Crystal  Space group  Method  Mean longitudinal polar phonon [meV]
Ba4Ra2Nd3Ta3O18  P212121  ML-r²SCAN  57.2
CsAlS3  Cc  ML-r2SCAN+rVV10 and r2SCAN  16.1
As2Te3  P2/m  ML-r2SCAN+rVV10 and r2SCAN  17.0
Hf2Pt2InSb  Fmm2  ML-r²SCAN  23.0
NdTaV4Ga8O26  P1  ML-r²SCAN  62.3
Cs4Ti2BeVSe9  C2/m  ML-r²SCAN  17.9
YAl4N5  P6_3mc  ML-r²SCAN  91.9
AgSbSe2  Pnma  ML-r2SCAN+rVV10 and r2SCAN  15.6
CaSc2Ta4O14  C2  ML-r²SCAN  77.9
BiAsSe3  Pnma  ML-r2SCAN+rVV10 and r2SCAN  17.4
Cs2Cd5SnSe8  P1  ML-r2SCAN+rVV10 and r2SCAN  15.2
Ba3Te3Os2Se4  P1  ML-r²SCAN  12.1
KZn2BO4  I-42m  ML-r²SCAN  67.1
CaSb2O6  P-31m  ML-r²SCAN  65.8
Sr2ScInS5  Cmc2_1  ML-r²SCAN  32.9
K2NpGeTe4  P2/m  ML-r2SCAN+rVV10 and r2SCAN  16.3
Cu2B2Se11S2O3  P-1  ML-r2SCAN+rVV10 and r2SCAN  28.5
BiO2  Pna2_1  ML-r²SCAN  50.0
Sr3CaTe4  Cmmm  ML-r2SCAN+rVV10 and r2SCAN  22.2
Ba7Hf2Ta4O21  R-3m  ML-r²SCAN  63.6
BaY2MgPb2Cl6F8  P-1  ML-r²SCAN  30.9
YTaO4  P2/c  ML-r²SCAN  72.7
Cu2UGaSe4  I-4  ML-r²SCAN  21.5
Tl2Bi2Sb2O9  Pbam  ML-r²SCAN  38.8
SrHfGe2O7  C2  ML-r²SCAN  56.7
BeZn3TePbO7  I-43m  ML-r2SCAN+rVV10 and r2SCAN  47.4
RbTaMoO6  Cm  ML-r²SCAN  63.1
ZnNiPt2O6  Cmmm  ML-r²SCAN  38.8
SrCu2GeS4  P3_121  ML-r2SCAN+rVV10 and r2SCAN  29.7
ZrGe2O6  P-31m  ML-r²SCAN  82.9
Ba2Sn5N8  Pmn2_1  ML-r²SCAN  47.5
RbAg3O2  Ibam  ML-r²SCAN  27.3